compound & method & interfacial energy γ [J/m^2] \\
\hline
VRh/3C-SiC(110) stack & ML-r²SCAN & 1.55 \\
PdGa$_{5}$/AlP(001) stack & ML-r²SCAN & 0.62 \\